These calculated values have been blurred a little, so none is exact

According to approximate HSE06 hybrid DFT, Cl on C's site next to interstitial N in 4H-SiC in P63mc has an acceptor level (1-/0) above Ev of 2.96 eV.